Task: estimate the ML-r²SCAN+U result for a (010)-oriented surface of monoclinic Ti4Zn3Ni3O14 [Pm] (from the bulk band edges).
Answer: valence band maximum below the vacuum level 6.21 eV

Q: What does ML-r²SCAN give for a (001)-oriented surface of monoclinic LaVS4 [P2_1/m] (from the bulk band edges)?
A: The valence band maximum below the vacuum level is 6.33 eV.

Q: What does ML-HSE give for the (010) surface of BaBe2S3 [Cmcm] (from the bulk band edges)?
A: The valence band maximum below the vacuum level is 5.52 eV.

Task: estimate the ML-r²SCAN+rVV10 result for a (0001)-oriented surface of rhombohedral NbNS [R-3m] (from the bulk band edges).
Answer: valence band maximum below the vacuum level 6.52 eV

Task: estimate the ML-r²SCAN result for a (100)-oriented surface of monoclinic Al2(SeO4)(TeO3)2 [C2/c] (from the bulk band edges).
Answer: valence band maximum below the vacuum level 7.54 eV

Q: What does ML-HSE give for a (0001)-oriented surface of trigonal TlAu3S2 [P-3m1] (from the bulk band edges)?
A: The valence band maximum below the vacuum level is 5.11 eV.

Task: estimate the ML-HSE result for a (211)-oriented surface of tetragonal Li2MgHfO4 [P-4m2] (from the bulk band edges).
Answer: valence band maximum below the vacuum level 6.65 eV

Task: estimate the ML-r²SCAN+rVV10 result for a (13-1)-oriented surface of monoclinic CsZnAuS2 [C2] (from the bulk band edges).
Answer: valence band maximum below the vacuum level 4.92 eV